Approximate values: calculated results with some random noise added.

In this work, the W_sep for C15 NdPt₂(100) covered by orthorhombic Y₃Ge₅(011) at the approximate r2SCAN+rVV10 level is 3.65 J/m^2.
Next is a Σ13(510) grain boundary in W with S at both interstitial site 3 and the tight substitutional site, in a 2-fold supercell, where approximate r2SCAN (VASP, on a learned potential's structure, cutoff ev: 450, mesh ang: 32, semicore: True) puts the segregation energy per point defect at -2.0 eV.
Checked the approximate HSE06 E(-1/-3) - E_VBM for N on O's site next to Sn on Hf's site in monoclinic HfO2 (P21/c) (remark: some electrons of N_O–Sn_Hf(-3) may be the host's own) and got about 5.14 eV.
This section concerns the (Cl_C + Vac_C) complex in 4H-silicon carbide (remark: Cl_C–v_C(-1) has rearranged away from the named sites), whose association energy ((Cl_C-Vac_C) (q = -1) from Cl_C (q = 0) + Vac_C (q = -1), energy cost of separating the pair) in approximate HSE06 is about 2.91 eV.
Within approximate PBE0, the E(0/-2) - E_VBM for the (C_N + Hᵢ) complex in beta-silicon nitride comes to 4.83 eV.
System: Zr on Y's site next to interstitial O in cubic Y2O3 (Ia-3); functional: approximate PBE0; association energy ((Zr_Y-Oᵢ) (q = +1) from Zr_Y (q = +1) + Oᵢ (q = 0), energy cost of separating the pair): 0.37 eV.
Entry for the (Ge_La + Oᵢ) complex in hexagonal lanthanum oxide (P-3m1, no. 164): approximate PBE0 association energy ((Ge_La-Oᵢ) (q = +1) from Ge_La (q = +1) + Oᵢ (q = 0), energy cost of separating the pair) = about -0.22 eV.
Going by approximate r2SCAN, the E_mig for 3D diffusion for lanthanum diffusing interstitially in GaP (gallium phosphide) (charge state +3) should be about 1.26 eV.
What does approximate r2SCAN+rVV10 give for the rigid work of separation of monolayer arsenene on NiTe2? 0.3 J/m^2.
Note that the approximate HSE06 association energy (neutral defects, energy cost of separating the pair) for Te on Sb's site next to a vacancy of Sb in zinc-blende GaSb (F-43m) (remark: Te_Sb–v_Sb(0) can rearrange into a lower defect; the host may rearrange around Te_Sb–v_Sb(0); Te_Sb–v_Sb can rearrange into a lower defect; v_Sb can rearrange into a lower defect) is about 1.16 eV.
Entry for the (Be_Al + Vac_N) complex in AlN (aluminum nitride): approximate HSE06 E(0/-1) - E_VBM = 5.68 eV.
The approximate r2SCAN prediction for the metastable E(-5/-6) - E_VBM of C on Al's site next to a vacancy of Al in α-Al2O3 (R-3c) (remark: C_Al–v_Al(-5) may not be converged) is 6.30 eV.
The approximate r2SCAN+rVV10 number for the W_sep of tetragonal CdGeAs₂(100) covered by hexagonal SrTa₄O₁₁(11-20) is about 0.52 J/m^2.
This section concerns diffusion of platinum-site ruthenium via platinum vacancies in Pt (platinum) (remark: The final single points moved r2SCAN's barrier by -0.27 eV, so it depends on the k-points, or on which electronic state a run finds), whose Eb (solute–vacancy, positive = attractive) in approximate r2SCAN is 0.11 eV.
This section concerns the (Mo_In + Vac_In) complex in bixbyite indium oxide, whose association energy (EF at midgap, energy cost of separating the pair) in approximate HSE06 is 1.2 eV.
The impurity segregation energy (interface minus bulk GaSb) that approximate r2SCAN assigns to nitrogen substituted for antimony at the interface of InAs grown on GaSb(001) (1.33×10¹⁴ per cm²) is -0.3 eV.
Approximate HSE06 puts the E_mig for 3D diffusion for Cl migration by the vacancy mechanism in CdTe (F-43m, zinc-blende, on Te's site, paired with a vacancy of Te, charge +3) (remark: The guest and the vacancy have formal charges of one sign, so they may repel, and be kept together only by the definition; The lowest form's or the saddle's largest moves, in the smaller cell and then in HSE06, add up to over 0.8 Å, so HSE06's value is less sure) at about 1.31 eV.
